Formula, Functional, n-type Schottky barrier [eV]
CuPd(110)/NaTaO3(010) (orthorhombic perovskite type), ML-r²SCAN+rVV10 with HSE06 band edges, 0.79
Os(0001)/Bi2O3(010) (bismite type), ML-r²SCAN+rVV10 with HSE06 band edges, 1.27
Pb(111)/KCl(001) (rock salt type), ML-r²SCAN+rVV10 with HSE06 band edges, 2.89
Pt(111)/LiCl(110) (rock salt type), ML-r²SCAN+rVV10 with HSE06 band edges, 4.67